Surrogate-model predictions

Within ML-estimated DFT-HSE06, a W-on-Al substitution adjacent to a Co interstitial in alpha-Al2O3 (space group R-3c) is found to have a binding energy Eb ((W_Al–Co_i)^{-} from W_Al^{-} + Co_i^{0}, > 0 is attractive) of 1.92 eV.
A C-on-O substitution adjacent to an Y-on-La substitution in A-La2O3 was studied in estimated DFT-HSE06, where its binding energy Eb (Fermi energy at mid-gap, > 0 is attractive) equals 0.55 eV.